Eu2Ni2SiC in Immm by ML-r²SCAN, from the Fermi surface -> mean plasma frequency 2.4 eV
TaN (100)/ZrS2 monolayer by ML-r²SCAN+rVV10 -> unrelaxed work of separation 2.1 J/m²
Y2AlB2 in Cmmm, No. 65 by ML-PBEsol -> shear modulus 76 GPa
B12Ni6Cu in Im-3 by ML-r²SCAN -> estimated band gap 0.0 eV
V15SnO24 in R-3 by ML-HSE06 -> estimated band gap 1.2 eV
LiGaSi2P4(103) in I-42m, No. 121 by ML-r²SCAN -> surface energy 0.9 J/m²
Au(001) on GeO2(101) (rutile structure) by ML-r²SCAN+rVV10 with HSE06 band edges -> electron barrier 0.6 eV
amorphous Ta0.9Dy0.1O1.75N0.44 on monolayer MoS2 by ML-r²SCAN with hybrid band edges (remark: a learned potential made the glass; this method failed a lab check; 4f levels left out) -> electron barrier 1.0 eV
W2Ti2CH2(100) in Pbam, No. 55 by ML-r²SCAN -> work function 4.4 eV
SrZnSeF6 in R-3, No. 148 by ML-HSE06 -> electronic permittivity 2.3
amorphous Sn0.73Zn0.14Ga0.13O1.79 by ML-r²SCAN with HSE06's shift (remark: a learned potential made the glass; this method failed a lab check) -> estimated Tauc gap 2.2 eV
double-layer Sb2S2O by ML-r²SCAN+rVV10 (remark: this method failed a lab check) -> work of separation 0.35 J/m²
ZrCoSn in P-62m, No. 189 by ML-r²SCAN -> plasma frequency 1.7 eV
PtTe2 on H-terminated diamond(110) by ML-r²SCAN -> interface energy -0.1 J/m²
SiTeSe in P21/c by an ML model of an optimally tuned hybrid with spin-orbit coupling -> estimated band gap 2.9 eV
MgGe2O5 in Cmcm, No. 63, missing Ge atom by ML-r²SCAN with HSE06 band edges (remark: further charges may be stable) -> transition level above valence band (0/-1) 2.3 eV
PtTe/InSe monolayer by ML-r²SCAN+rVV10 with HSE06 band edges (remark: this method failed a lab check) -> electron barrier 0.7 eV
Al0.5625Ga0.4375N/In0.375Ga0.625N on Al0.1875Ga0.8125N(0001) by ML-HSE06 + SOC (remark: this method failed a lab check) -> electron barrier from the first layer into the second -1.6 eV
Ho3Ta2SeO12 in C2221 by ML-HSE06 -> electronic permittivity 4.5
amorphous Hf0.8Y0.2O1.9 by ML-r²SCAN+rVV10 (remark: a learned potential made the glass) -> Young's modulus 143 GPa
Rb2PbUS4 in P2/m, No. 10 by ML-r²SCAN+rVV10 -> mean electron effective mass 6 electron masses
Hf12Al2Zn3In in R-3 by ML-r²SCAN -> formation energy -0.2 eV per atom
Ni (111)/calcite-type CaCO3 (10−14) interface by ML-r²SCAN+rVV10 with HSE06 band edges -> electron barrier 3.7 eV
Ag2Sr3F8 in P1, at 300 K by ML-r²SCAN -> isotopically pure lattice thermal conductivity 1.2 W/(m K)